Machine-learning estimates, not calculations

Task: estimate the ML-r2SCAN+rVV10 result for Sb(0001) on BaF₂(110) (fluorite type) (remark: this method failed a lab check: a work of adhesion's change between two substrates).
Answer: reversible work per unit area to separate the interface into two free surfaces 0.2 J/m2

Task: estimate the ML-r2SCAN+rVV10 result for the V(100)/YbIn(110) interface.
Answer: work per unit area to separate the interface into two free surfaces 2.5 J/m2

Task: estimate the ML-r2SCAN+rVV10 result for the Nb₂C(100)/Ta₅N₆(0001) interface.
Answer: work per unit area to separate the interface into two free surfaces 4.43 J/m2

Task: estimate the ML-r2SCAN+rVV10 result for Fm-3m Pt(110) on P63/mmc TlInS2(10-12) (remark: this method failed a lab check: work of separation).
Answer: work per unit area to separate the interface into two free surfaces 2.22 J/m2

Task: estimate the ML-r2SCAN+rVV10 result for P63/mmc Ta3AlC2(0001) on Pnma NdGaO3(110) (remark: this method failed a lab check: work of separation).
Answer: work per unit area to separate the interface into two free surfaces 2.59 J/m2

Task: estimate the ML-r2SCAN+rVV10 result for the Ge₄As₂Te₇(0001)/Li₃Sb(111) interface.
Answer: work per unit area to separate the interface into two free surfaces 0.51 J/m2

Q: What does ML-r2SCAN+rVV10 give for F-43m TiCoSb(110) on Pm-3m TlBr(100)?
A: The work per unit area to separate the interface into two free surfaces is 0.64 J/m2.

Task: estimate the ML-r2SCAN+rVV10 result for P4/nmm ZrS(001) on Fm-3m Th(111).
Answer: work per unit area to separate the interface into two free surfaces 1.57 J/m2

Task: estimate the ML-r2SCAN+rVV10 result for Be(0001) on Mo-terminated Mo₃Si(001) (A15 type) (remark: this method has passed no lab check, and failed one on pairs that react).
Answer: reversible work per unit area to separate the interface into two free surfaces 3.26 J/m2

Q: What does ML-r2SCAN+rVV10 give for the Pd₇Se₂(001)/Zr₂Si(101) interface?
A: The work per unit area to separate the interface into two free surfaces is 3.93 J/m2.

Q: What does ML-r2SCAN+rVV10 give for I41/amd MoB(001) on Pm-3m TiRu(100)?
A: The work per unit area to separate the interface into two free surfaces is 5.33 J/m2.

Q: What does ML-r2SCAN+rVV10 give for the Ti₅Al₂C₃(0001)/Ba₄As₂O(001) interface (remark: this method failed a lab check: work of separation)?
A: The work per unit area to separate the interface into two free surfaces is 1.52 J/m2.

Task: estimate the ML-r2SCAN+rVV10 result for the NbRu(111)/PbS(100) interface (remark: this method failed a lab check: work of separation).
Answer: work per unit area to separate the interface into two free surfaces 2.37 J/m2

Q: What does ML-r2SCAN+rVV10 give for the NiAl(110)/LaGaO₃(001) interface (remark: this method failed a lab check: work of separation)?
A: The work per unit area to separate the interface into two free surfaces is 1.47 J/m2.

Q: What does ML-r2SCAN+rVV10 give for the Ni₃P(101)/Cu₃Ge(001) interface?
A: The work per unit area to separate the interface into two free surfaces is 2.63 J/m2.

Task: estimate the ML-r2SCAN+rVV10 result for I4/mcm Mo5Si3(100) on P213 RuGe(100) (remark: this method failed a lab check: work of separation).
Answer: work per unit area to separate the interface into two free surfaces 4.2 J/m2